Estimated by a model fitted to DFT

Formula  Functional  Remark  Work of separation [J/m²]
Cu₂HgSiS₄(110) [Pmn2₁]/RbTmS₂(10-11) [R-3m]  surrogate r2SCAN+rVV10  -  0.5
HfTe₂(0001) [P-3m1]/NiGe(011) [Pnma]  surrogate r2SCAN+rVV10  -  0.5
V₈N(110) [P4₂/mnm]/Ag(100) [Fm-3m]  surrogate r2SCAN+rVV10  -  3
Pt(111) [Fm-3m]/NbIr₃(111) [Pm-3m]  surrogate r2SCAN+rVV10  -  5.3
Cr₅B₃(112) [I4/mcm]/CuMnAs(100) [P4/nmm]  surrogate r2SCAN+rVV10  -  4.1
TaNi₂(112) [I4/mmm]/DyH₂(111) [Fm-3m]  surrogate r2SCAN+rVV10  -  2.7
CrB₄(100) [Pnnm]/ZnO(11-20) [P6₃mc]  surrogate r2SCAN+rVV10  this method failed a lab check: work of separation  2.8
Pd(111)/TaN-terminated Ta₂N(11−21) interface  surrogate r2SCAN+rVV10  this method has passed no lab check, and failed one on pairs that react  4.6